{"formula": "O2 Si1 (001)", "sg": "P-1", "case": "from the bulk band edges", "xc": "ML-HSE06", "ionisation energy [eV]": 10.84}
{"formula": "As4 Be1 Mg1 Sn2", "sg": "I-4", "case": "Al_{Be}", "xc": "ML-HSE06", "remark": "further charges may be stable", "(+1/0) CTL above the VBM [eV]": 1.27}